Approximate values from a learned model for real and hypothetical materials (not first-principles results).

Task: estimate the ML-r2SCAN+rVV10 result for rhombohedral TeO3 (0001)/tetragonal Tb2O2Te (102) (remark: this method failed a lab check).
Answer: separation work 2.74 J/m^2

Task: estimate the ML-r2SCAN+rVV10 result for cubic RbCl (100)/cubic TiCoSb (100) (remark: this method failed a lab check).
Answer: separation work 0.70 J/m^2

Q: What does ML-r2SCAN+rVV10 give for cubic HfC (100)/cubic GaP (110) (remark: this method failed a lab check)?
A: The separation work is 1.03 J/m^2.

Q: What does ML-r2SCAN+rVV10 give for orthorhombic Cu2ZnSiS4 (010)/tetragonal CdZnTe2 (100) [zincblende (110)] (remark: this method failed a lab check)?
A: The separation work is 0.26 J/m^2.

Task: estimate the ML-r2SCAN+rVV10 result for hexagonal Tc (0001)/cubic BP (110) (remark: this method failed a lab check).
Answer: separation work 3.57 J/m^2

Task: estimate the ML-r2SCAN+rVV10 result for SiC (110) (F-43m)/cubic Li3NbO4 (100) (remark: this method failed a lab check).
Answer: separation work 1.36 J/m^2

Q: What does ML-r2SCAN+rVV10 give for Pm-3m Ni3Ge(111) on P-3m1 Ac2O3(0001) (remark: this method failed a lab check)?
A: The separation work is 1.23 J/m^2.

Task: estimate the ML-r2SCAN+rVV10 result for Pbca PdS2(001) on Cmcm InPO4(112) (remark: this method failed a lab check).
Answer: separation work 0.39 J/m^2

Q: What does ML-r2SCAN+rVV10 give for cubic SnF3 (100)/cubic TiN (100), fit 2 (remark: this method failed a lab check)?
A: The separation work is 1.05 J/m^2.

Task: estimate the ML-r2SCAN+rVV10 result for tetragonal HfH2 (101)/cubic C (111), fit 2 (remark: this method failed a lab check).
Answer: separation work 5.11 J/m^2

Task: estimate the ML-r2SCAN+rVV10 result for orthorhombic BaPdS2 (010)/cubic TiNiSn (110) (remark: this method failed a lab check).
Answer: separation work 1.59 J/m^2

Q: What does ML-r2SCAN+rVV10 give for Im-3m Li(110) on I41/a SrMoO4(001) (remark: this method failed a lab check)?
A: The separation work is 1.16 J/m^2.

Task: estimate the ML-r2SCAN+rVV10 result for Fm-3m LaSe(100) on I222 Ag2BaSnSe4(010) (remark: this method failed a lab check).
Answer: separation work 1.07 J/m^2

Q: What does ML-r2SCAN+rVV10 give for P-3m1 ZrS2(0001) on Fm-3m K2O(111) (remark: this method failed a lab check)?
A: The separation work is 0.54 J/m^2.

Q: What does ML-r2SCAN+rVV10 give for P63/mmc Zn(0001) on I4/mmm Bi2O2Te(101) (remark: this method failed a lab check)?
A: The separation work is 0.67 J/m^2.

Task: estimate the ML-r2SCAN+rVV10 result for monoclinic La2Si2O7 (001)/tetragonal InGaAs2 (001) [zincblende (100)] (remark: this method failed a lab check).
Answer: separation work 0.79 J/m^2